Neural-network predictions (not first-principles results)

ML-r2SCAN + SOC predicts that Ba3AuN3 (Pba2, orthorhombic) has a conduction-band spin-splitting coefficient α of 0.1594 eV Å. ML-r2SCAN + SOC gives Na2CaGeCl6 (R3, rhombohedral) a conduction-band spin-splitting coefficient α of 0.1489 eV Å. ML-r2SCAN + SOC gives Cs3Rb6Ca2Po2Au9 (P-1, triclinic) a conduction-band spin-splitting coefficient α of 0.0000 eV Å. ML-r2SCAN + SOC gives BaMg2As2SO10 (P-1) a conduction-band spin-splitting coefficient α of 0.0000 eV Å. ML-r2SCAN + SOC predicts that YP5O14 (Pnma) has a conduction-band spin-splitting coefficient α of 0.0000 eV Å. ML-r2SCAN + SOC predicts that TiPPtAuS6 (P-1, triclinic) has a conduction-band spin-splitting coefficient α of 0.0000 eV Å. ML-r2SCAN + SOC gives SnTeO4 (C2/m, monoclinic) a conduction-band spin-splitting coefficient α of 0.0000 eV Å. ML-r2SCAN + SOC predicts that HfSb4Br2 (I4/m, tetragonal) has a conduction-band spin-splitting coefficient α of 0.0000 eV Å. ML-r2SCAN + SOC predicts that CaAgCuSe2 (C2/m, monoclinic) has a conduction-band spin-splitting coefficient α of 0.0000 eV Å. ML-r2SCAN + SOC predicts that NaBeAs (P6_3/mmc, hexagonal) has a conduction-band spin-splitting coefficient α of 0.0000 eV Å. ML-r2SCAN + SOC predicts that Ca7Bi2S10 (P-1, triclinic) has a conduction-band spin-splitting coefficient α of 0.0000 eV Å. ML-r2SCAN + SOC predicts that KBi(WO4)2 (R32, rhombohedral) has a conduction-band spin-splitting coefficient α of 0.7438 eV Å.